These calculated values have been blurred a little, so none is exact.

Estimated charge-state transition level (2-/4-) under the CBM for C on O's site next to Ca on Zr's site in monoclinic ZrO2 (P21/c) (approximate DFT-HSE06): about 1.79 eV.
The metastable charge-state transition level (-/2-) referenced to the VBM for a N_O-V_La pair in rhombohedral perovskite lanthanum aluminate, according to approximate DFT-r2SCAN, is about 1.49 eV.
Here the n-type SBH for C49-TiSi2 on a GaN (0001) substrate (remark: this method failed its lab check) is given by approximate r2SCAN with HSE06 band edges as about 0.0 eV.
[approximate DFT-r2SCAN] The charge-state transition level (+/0) referenced to the VBM for a C_S-Cl_S pair in 2H-molybdenum disulfide is 0.0 eV.
Approximate DFT-HSE06 predicts the charge-state transition level (0/-) under the CBM for a Zn_Si-F_i pair in diamond cubic silicon (Fd-3m) to be about 0.53 eV.
Applied to a Si_Al-V_O pair in theta-alumina (C2/m), approximate DFT-HSE06 gives the complex binding energy for neutral defects (energy cost of separating the pair) as 0.95 eV.
In the approximate DFT-r2SCAN description of a C_Si-Ge_Si pair in beta-silicon nitride, the charge-state transition level (-/2-) referenced to the VBM is 3.61 eV.
